Estimates for ideal, clean interfaces

Task: estimate the estimated r2SCAN+rVV10 result for InAs(111)A/cubic C(111).
Answer: work of separation 2.8 J/m²

Task: estimate the estimated r2SCAN+rVV10 result for Cr(110)/Pb2OClF(001) (remark: this method failed a lab check: work of separation).
Answer: work of separation 1.3 J/m²

Task: estimate the estimated r2SCAN+rVV10 result for P63/mmc Tl(10-10) on I41/amd HfSiO4(100) (remark: this method failed a lab check: work of separation).
Answer: work of separation 0.5 J/m²

Task: estimate the estimated r2SCAN+rVV10 result for Al(100)/Hf5Si3(10-10).
Answer: work of separation 3.6 J/m²

Q: What does estimated r2SCAN+rVV10 give for NbP(101)/PtGe2(010)?
A: The work of separation is 2.3 J/m².

Q: What does estimated r2SCAN+rVV10 give for K2SO4(100)/LuPO4(110)?
A: The work of separation is 0.6 J/m².

Q: What does estimated r2SCAN+rVV10 give for ZrSiS(001)/Zr3GeO8(001) (remark: this method failed a lab check: work of separation)?
A: The work of separation is 1.7 J/m².

Q: What does estimated r2SCAN+rVV10 give for PrHg(111)/ilmenite-type CaSnO3(0001) (remark: this method failed a lab check: work of separation)?
A: The work of separation is 1.8 J/m².

Q: What does estimated r2SCAN+rVV10 give for Tc(10-10)/BaS(100) (remark: this method failed a lab check: work of separation)?
A: The work of separation is 1.6 J/m².

Q: What does estimated r2SCAN+rVV10 give for HfN(100)/AgBr(100) (remark: this method failed a lab check: work of separation)?
A: The work of separation is 1.3 J/m².

Task: estimate the estimated r2SCAN+rVV10 result for ScAl3(100)/NiS(11-20).
Answer: work of separation 2.7 J/m²

Q: What does estimated r2SCAN+rVV10 give for Mo2N(101)/ZnSnSb2(100) (remark: this method failed a lab check: work of separation)?
A: The work of separation is 2.7 J/m².

Q: What does estimated r2SCAN+rVV10 give for Ta2C(10-10)/NbSi2(10-10)?
A: The work of separation is 4.8 J/m².

Task: estimate the estimated r2SCAN+rVV10 result for LaPt2(111)/LaRhO3(110) (remark: this method failed a lab check: work of separation).
Answer: work of separation 3.9 J/m²

Q: What does estimated r2SCAN+rVV10 give for PrHg(110)/NbTe4(110)?
A: The work of separation is 1.6 J/m².

Q: What does estimated r2SCAN+rVV10 give for 1T'-MoTe2(001)/CdTe(110) (remark: this method failed a lab check: work of separation)?
A: The work of separation is 0.2 J/m².